Surrogate-model predictions

{"formula": "P21/m TaS3(10-2) on Fm-3m HfC(100)", "xc": "ML-r²SCAN+rVV10", "work of separation [J m⁻²]": 0.97}
{"formula": "Mg(0001)/Ag(110) interface", "xc": "ML-r²SCAN+rVV10", "work of separation [J m⁻²]": 1.78}
{"formula": "Al(111)/Co3O4(111) interface", "xc": "ML-r²SCAN+rVV10", "remark": "this method failed a lab check: work of separation", "work of separation [J m⁻²]": 3.79}
{"formula": "Sc5Ge3(10-10)/TaP(101) interface", "xc": "ML-r²SCAN+rVV10", "work of separation [J m⁻²]": 3.32}
{"formula": "Pt3Si(10-1)/K2SiF6(110) interface", "xc": "ML-r²SCAN+rVV10", "remark": "this method failed a lab check: work of separation", "work of separation [J m⁻²]": 0.46}
{"formula": "Ca4Bi2O(001)/BaTe2(112) interface", "xc": "ML-r²SCAN+rVV10", "work of separation [J m⁻²]": 0.48}
{"formula": "Al-terminated AlB2(0001) (aluminium diboride structure) covered by Ca(001)", "xc": "ML-r²SCAN+rVV10", "remark": "this method has passed no lab check, and failed one on pairs that react", "work of separation [J m⁻²]": 1.4}
{"formula": "Pnma TiB(101) on Cmcm HfGe2(010)", "xc": "ML-r²SCAN+rVV10", "work of separation [J m⁻²]": 3.94}
{"formula": "YGe(010)/ZrN(100) interface", "xc": "ML-r²SCAN+rVV10", "work of separation [J m⁻²]": 1.66}
{"formula": "Re(0001)/MnPt(001) interface", "xc": "ML-r²SCAN+rVV10", "work of separation [J m⁻²]": 4.53}
{"formula": "hexagonal C(0001)/YbIn(111) interface", "xc": "ML-r²SCAN+rVV10", "work of separation [J m⁻²]": 0.8}
{"formula": "BeTe(100)/Cu2CdSnS4(001) interface", "xc": "ML-r²SCAN+rVV10", "work of separation [J m⁻²]": 0.82}
{"formula": "Co2AlSi2(01-11)/ZrRh3(100) interface", "xc": "ML-r²SCAN+rVV10", "work of separation [J m⁻²]": 4.93}
{"formula": "Cmcm Pd3Te2(010) on Fm-3m CdF2(110)", "xc": "ML-r²SCAN+rVV10", "remark": "this method failed a lab check: work of separation", "work of separation [J m⁻²]": 0.78}
{"formula": "TaSb2(10-1)/YRh2(100) interface", "xc": "ML-r²SCAN+rVV10", "work of separation [J m⁻²]": 2.53}
{"formula": "CsPbCl3(110)/SrTa2O6(001) interface", "xc": "ML-r²SCAN+rVV10", "work of separation [J m⁻²]": 0.58}
{"formula": "Na(100)/Cu2HgSiSe4(010) interface", "xc": "ML-r²SCAN+rVV10", "remark": "this method failed a lab check: work of separation", "work of separation [J m⁻²]": 0.84}
{"formula": "NbIr3(110)/GaGeTe(0001) interface", "xc": "ML-r²SCAN+rVV10", "remark": "this method failed a lab check: work of separation", "work of separation [J m⁻²]": 1.63}
{"formula": "fcc Co(110)/hexagonal C(0001) interface", "xc": "ML-r²SCAN+rVV10", "work of separation [J m⁻²]": 0.7}
{"formula": "Er(10-10)/K3OI(100) interface", "xc": "ML-r²SCAN+rVV10", "remark": "this method failed a lab check: work of separation", "work of separation [J m⁻²]": 1.47}
{"formula": "BaTe(100)/GaP(110) interface", "xc": "ML-r²SCAN+rVV10", "work of separation [J m⁻²]": 0.38}
{"formula": "MoP(10-11)/ErNiSb(110) interface", "xc": "ML-r²SCAN+rVV10", "remark": "this method failed a lab check: work of separation", "work of separation [J m⁻²]": 2.84}
{"formula": "CoGa3(001)/Ca(100) interface", "xc": "ML-r²SCAN+rVV10", "work of separation [J m⁻²]": 2.11}
{"formula": "InAs(110)/ZnIn2Te4(100) interface", "xc": "ML-r²SCAN+rVV10", "work of separation [J m⁻²]": 0.49}
{"formula": "ZrNi3(0001)/Au(100) interface", "xc": "ML-r²SCAN+rVV10", "work of separation [J m⁻²]": 3.36}
{"formula": "LaSe(100)/ScPO4(110) interface", "xc": "ML-r²SCAN+rVV10", "remark": "this method failed a lab check: work of separation", "work of separation [J m⁻²]": 0.79}
{"formula": "Cu(110)/TmOI(001) interface", "xc": "ML-r²SCAN+rVV10", "remark": "this method failed a lab check: work of separation", "work of separation [J m⁻²]": 0.62}
{"formula": "Cu3Au(111) on BeAl2O4(100) (olivine structure)", "xc": "ML-r²SCAN+rVV10", "remark": "this method failed a lab check: a work of adhesion's change between two substrates", "work of separation [J m⁻²]": 1.53}
{"formula": "Nb2AlC(0001)/Sr(10-10) interface", "xc": "ML-r²SCAN+rVV10", "work of separation [J m⁻²]": 1.97}
{"formula": "VSi-terminated V3Si(001) (A15 structure) covered by K(110)", "xc": "ML-r²SCAN+rVV10", "remark": "this method has passed no lab check, and failed one on pairs that react", "work of separation [J m⁻²]": 1.1}
{"formula": "N-terminated TaN(10−12) (tungsten carbide structure) covered by Fe(110)", "xc": "ML-r²SCAN+rVV10", "remark": "this method has passed no lab check, and failed one on pairs that react", "work of separation [J m⁻²]": 3.15}
{"formula": "Ni3B(001)/Ta(110) interface", "xc": "ML-r²SCAN+rVV10", "work of separation [J m⁻²]": 5.18}